Values estimated by a neural network for materials that may not exist

CoGaGe2 [P2/c] | ML-r2SCAN | resistivity at 300 K: 46.4 μΩ cm
Zr4Sn3N (zirconium tin nitride) [No. 166] | ML-r2SCAN | resistivity at 300 K: 36.8 μΩ cm
intermetallic TmBe2In [No. 225] | ML-r2SCAN | resistivity at 300 K: 14.3 μΩ cm
AuCAs [No. 6] | ML-PBEsol + SOC | resistivity at 300 K: 25.5 μΩ cm
V2ZrN (vanadium zirconium nitride) [No. 65] | ML-r2SCAN | resistivity at 300 K: 20.1 μΩ cm
ZrTiC2 [R-3m] | ML-PBEsol | resistivity at 300 K: 14.0 μΩ cm
L12 Al3Ta | ML-r2SCAN | resistivity at 300 K: 13.0 μΩ cm
intermetallic ThOs2Mn2 [No. 139] | ML-r2SCAN | resistivity at 300 K: 60 μΩ cm
ZnSi2Ag2Pt [Cmcm] | ML-r2SCAN | resistivity at 300 K: 21.0 μΩ cm
intermetallic Ti4WRh3 [No. 123] | ML-PBEsol + SOC | resistivity at 300 K: 35.3 μΩ cm
PdNi5Sc3Ho2Se14 [No. 187] | ML-PBEsol | resistivity at 300 K: 95 μΩ cm
ZrCoGe [P4/nmm] | ML-r2SCAN | resistivity at 300 K: 40.5 μΩ cm
intermetallic SrAg2Tl [No. 225] | ML-r2SCAN | resistivity at 300 K: 31.5 μΩ cm
Ti9Sn4C6 (titanium tin carbide) [No. 164] | ML-r2SCAN | resistivity at 300 K: 17.6 μΩ cm
Bi12Cu3Te4As10 [No. 115] | ML-r2SCAN | resistivity at 300 K: 95 μΩ cm
intermetallic Sc2CuIr3 [No. 166] | ML-r2SCAN | resistivity at 300 K: 47 μΩ cm
La4N3 (lanthanum nitride) [No. 65] | ML-r2SCAN | resistivity at 300 K: 59 μΩ cm
SrMg2Ni [Cmcm] | ML-r2SCAN | resistivity at 300 K: 20.7 μΩ cm
Co4S (cobalt sulfide) [No. 221] | ML-PBEsol | resistivity at 300 K: 35.7 μΩ cm
Hf2Zr2WC5 [P63/mmc] | ML-r2SCAN | resistivity at 300 K: 40.0 μΩ cm
ZnBa2GeN [No. 11] | ML-r2SCAN | resistivity at 300 K: 97 μΩ cm
intermetallic SmCuAuAl2 [No. 107] | ML-r2SCAN | resistivity at 300 K: 13.4 μΩ cm
intermetallic CaRhIn5 [No. 123] | ML-r2SCAN | resistivity at 300 K: 13.7 μΩ cm
Mo3BN5 [No. 194] | ML-r2SCAN | resistivity at 300 K: 33.7 μΩ cm